Estimated by a model fitted to DFT

TaO2(100) (P4_2/mnm) grown on Mo3Ge(110) (Pm-3n); ML-predicted r²SCAN+rVV10; work of separation per unit area: 2.5 J/m2
InGaAs2(100) (P-4m2) [zincblende (110)] grown on PtS(101) (P4_2/mmc); ML-predicted r²SCAN+rVV10; work of separation per unit area: 1.2 J/m2
Ti2O(0001) (P-3m1) grown on RuO2(100) (P4_2/mnm); ML-predicted r²SCAN+rVV10; work of separation per unit area: 7 J/m2
TiAl3(101) (I4/mmm) grown on ThNi2(10-10) (P6/mmm); ML-predicted r²SCAN+rVV10; work of separation per unit area: 4.6 J/m2
HoRh(111) (Pm-3m) grown on Th(111) (Fm-3m); ML-predicted r²SCAN+rVV10; work of separation per unit area: 3.2 J/m2
HfRu(100) (Pm-3m) grown on AuSn(10-11) (P6_3/mmc); ML-predicted r²SCAN+rVV10; work of separation per unit area: 3.9 J/m2
Fd-3m ScNi2(100) on Cmcm La3TaO7(100); ML-predicted r²SCAN+rVV10 (remark: this method failed a lab check: work of separation); work of separation per unit area: 2.3 J/m2
ZrIr3(111) (Pm-3m) grown on Pd(100) (Fm-3m); ML-predicted r²SCAN+rVV10; work of separation per unit area: 4.4 J/m2
Ag(111)/Si-terminated La2SiO5(010) (X1 oxyorthosilicate type) interface; ML-predicted r²SCAN+rVV10 (remark: this method failed a lab check: a work of adhesion's change between two substrates); interface separation energy: 0.7 J/m2
LaS(100) (Fm-3m) grown on Cr(110) (Im-3m); ML-predicted r²SCAN+rVV10; work of separation per unit area: 1.8 J/m2
P-3m1 CaCd2Sb2(01-11) on P63/mmc BN(0001); ML-predicted r²SCAN+rVV10; work of separation per unit area: 0.2 J/m2
I4/mmm In(001) on Pnma PdSi(101); ML-predicted r²SCAN+rVV10; work of separation per unit area: 1.8 J/m2
I4/mcm CuAl2(211) on P4/mmm NbRu(111); ML-predicted r²SCAN+rVV10; work of separation per unit area: 4.3 J/m2
Nb2GaC(0001) (P6_3/mmc) grown on IrSi(010) (Pnma); ML-predicted r²SCAN+rVV10; work of separation per unit area: 5.1 J/m2
P4/mmm CoPt(101) on P-3m1 MgBr2(0001); ML-predicted r²SCAN+rVV10 (remark: this method failed a lab check: work of separation); work of separation per unit area: 0.2 J/m2
Sn(100) (I4_1/amd) grown on AlP(110) (F-43m); ML-predicted r²SCAN+rVV10 (remark: this method failed a lab check: work of separation); work of separation per unit area: 0.7 J/m2